Machine-learning estimates, not calculations

formula  space group  case  theory  remark  result
theta-alumina  -  substitutional P impurity at the O site next to the vanadium interstitial  estimated DFT-HSE06  shallow levels aren't counted  trap depth Ec − Et (+4/+3) 5.82 eV
wurtzite GaN  P63mc  P_Ga substitution paired with a Sn atom occupying a Ga site  estimated HSE06  shallow levels aren't counted  transition level below conduction band (+3/+1) 0.85 eV
wurtzite ZnO  -  complex of a N_O substitution and interstitial Cl  ML-HSE06  shallow levels aren't counted  depth of the +4/+3 level below the CBM 2.49 eV
wurtzite AlN  -  Al monovacancy directly beside the Al monovacancy  ML-estimated HSE06  shallow levels aren't counted  -4/-5 level below the conduction band minimum 1.93 eV
4H-SiC  -  H in place of one Si atom next to interstitial N  estimated HSE06  shallow levels aren't counted  E_C − ε(+2/+1) 2.64 eV
h-BN  P63/mmc  nearest-neighbour pair of the F_i defect and interstitial C  estimated HSE06  shallow levels aren't counted  depth of the -1/-3 level below the CBM 0.43 eV
zinc-blende GaAs  F-43m  extra, interstitial sodium atom beside rhenium at a gallium site  ML-predicted HSE06  shallow levels aren't counted  transition level below conduction band (+1/0) 0.42 eV
zinc-blende GaP  F-43m  Si substituting for Ga beside Cu replacing a Ga atom  surrogate HSE06  shallow levels aren't counted  transition level below conduction band (0/-1) 1.75 eV
anatase TiO2  I41/amd  1NN complex of Y substituting for Ti with Be at a site normally held by Ti  ML-predicted HSE06  shallow levels aren't counted  charge transition level (-1/-3) below the conduction band minimum 2.04 eV
zinc-blende AlAs  -  N on As's site next to Nb on Al's site  ML-predicted HSE06  shallow levels aren't counted  transition level below conduction band (+1/0) 1.22 eV
polar orthorhombic HfO2  -  nearest-neighbor pair of a missing hafnium atom and a La_Hf substitution  ML-HSE06  shallow levels aren't counted  ε(-2/-3) measured down from the conduction band edge 4.09 eV
monoclinic ZrO2  P21/c  Nb on Zr's site next to interstitial Na  ML-predicted HSE06  shallow levels aren't counted  +2/+1 thermodynamic level below the CBM 1.64 eV
cubic Y2O3  Ia-3  chlorine on the oxygen site next to tin on the yttrium site  ML-HSE06  shallow levels aren't counted  ε(-2/-3) measured down from the conduction band edge 0.05 eV
ZnTe  F-43m  Ti_Zn-H_i complex  estimated HSE06  shallow levels aren't counted  ε(+2/+1) measured down from the conduction band edge 2.05 eV
beta-Ga2O3  -  As_Ga-V_O complex  surrogate HSE06  shallow levels aren't counted  +4/+2 level below the conduction band minimum 2.51 eV
MgO  Fm-3m  As substituting for O and N at a site normally held by O side by side  ML-estimated HSE06  shallow levels aren't counted  charge transition level (-1/-2) below the conduction band minimum 2.83 eV